# Approximate values from a learned model (not simulated directly)

## C₁₁H₁₁ClNO₅Re [Pc]
ML-DFT-r2SCAN results
modulus of rigidity: 4.85 GPa

## Ti₈Mn₁₀Nb₈CoMo₂ [P4/nmm]
ML-DFT-r2SCAN results
modulus of rigidity: 71 GPa